Surrogate-model predictions for real and hypothetical materials (not first-principles results):

Calculations on monolayer ZrS3 on Fe(110) with ML-r2SCAN+rVV10 yield a unrelaxed work of separation of 3.64 J/m².
With ML-r2SCAN with hybrid band edges, we obtain for amorphous Y0.9Lu0.1O1.5 on 4H-SiC (remark: a learned potential made the glass; this method failed a lab check) an electron barrier of -0.17 eV.
Calculations on C6H10N2S2 (C2/c, No. 15) (temperature: 300) with ML-r2SCAN meta-GGA yield a mean lattice thermal conductivity with one isotope of each element at 300 K by the Boltzmann equation in r2SCAN of 1.75 W/(m K).
With ML-HSE06 with spin–orbit coupling, we obtain for the Ga0.125In0.875As/Al0.4375In0.5625P interface, (001) orientation, at the in-plane lattice constant of AlAs0.875Sb0.125 (remark: this method failed a lab check) a hole barrier from the first layer into the second of 0.91 eV.
Calculations on amorphous SiO2/HfO2 with an oxide layer of 50% V and 50% Pm with ML-r2SCAN meta-GGA (remark: a learned potential made the glass; this method failed a lab check; the HfO2 is largely crystalline) yield a threshold shift of -0.317 V.
With ML-HSE06 hybrid DFT, we obtain for the (10-10) surface plane of CaSrMn2O6 (calcium strontium manganese oxide) (P6_3/mmc, No. 194) (from the bulk band edges) an ionization potential of 5.82 eV.
With ML-r2SCAN+U+rVV10, we obtain for BiV3I2Br10 (I-4m2, No. 119) (remark: without LO-TO splitting) a top optical phonon of 292 cm⁻¹.
With ML-r2SCAN meta-GGA, we obtain for a film of crystalline ZrAlN2 on amorphous HfO2 (remark: a learned potential made the glass; this method failed a lab check) an effective work function of 3.41 eV.
With ML-r2SCAN meta-GGA, we obtain for amorphous B54H46 at 2.467 g/cm³ (remark: a learned potential made the glass) a static dielectric constant of 10.5.
With ML-HSE06 hybrid DFT, we obtain for Mg2Ra3BaO4F4 (P-1, No. 2) a predicted band gap of 4.66 eV.
With ML-r2SCAN+rVV10 with HSE06 band edges, we obtain for Pd(100) [Fm-3m] deposited on Al2Ge2O7(110) [C2/c], lattice match 2 (remark: this method failed a lab check) an electron barrier of 1.89 eV.
Calculations on Ca4B6O12S (I-43m) with ML-r2SCAN meta-GGA (remark: without LO-TO splitting) yield a top optical phonon of 1188 cm⁻¹.
Calculations on melt-quenched amorphous Ge–As–Te–Se (47 at.% Ge, 22 at.% As, 11 at.% Te and 20 at.% Se) with ML-HSE06 hybrid DFT (remark: a learned potential made the glass) yield a predicted gap without tail states of 1.49 eV.
With ML-r2SCAN meta-GGA, we obtain for Ti2CuAsPtS3 (Cm, No. 8) a predicted band gap of 0.00 eV.
With ML-r2SCAN+rVV10, we obtain for C8H24CoGe4N2Cl10 (I-4, No. 82) a shear modulus of 5.9 GPa.
With ML-HSE06 hybrid DFT, we obtain for RbVO2(HPO4) (Pbca) an electronic permittivity of 2.84.
Calculations on La on O's site in Ca4Ru6O19 (I23) (in the growth that favours it most) with ML-r2SCAN with HSE06 band edges (remark: further charges may be stable) yield a formation energy with Fermi level in mid gap of 2.87 eV.
Calculations on Ni migration by the vacancy mechanism in Ni5Zn3 (I4/mcm) (path: the easiest) with ML-r2SCAN on a learned potential's paths yield a migration barrier of 0.93 eV.
Calculations on the corundum-type In2O3(01−12)/Sn(100) interface with ML-r2SCAN+rVV10 (remark: this method failed a lab check) yield a work of separation of 1.14 J/m².
Calculations on Ta2Ni3Se8 (tantalum nickel selenide) (Pbam, No. 55) with ML-r2SCAN meta-GGA yield a mean lattice thermal conductivity with one isotope of each element at 300 K by the Boltzmann equation in r2SCAN of 9.2 W/(m K).
Calculations on Li3Pt intermetallic (Fm-3m, No. 225) with ML-r2SCAN meta-GGA yield a shear modulus of 16.6 GPa.
With ML-r2SCAN+rVV10, we obtain for melt-quenched amorphous Ga-In-Zn-O (cation ratio Ga:In:Zn = 53:45:2) (remark: a learned potential made the glass) a Young's modulus of 112 GPa.
With ML-r2SCAN and r2SCAN+rVV10, we obtain for TlH3PO3F (P2_1/c, No. 14) a static permittivity of 8.5.
With ML-HSE06 hybrid DFT, we obtain for an Al atom occupying a C lattice site (AlC) in MgB2C2 (Cmce, No. 64) (remark: further charges may be stable) a transition level above valence band (+1/0) of 1.11 eV.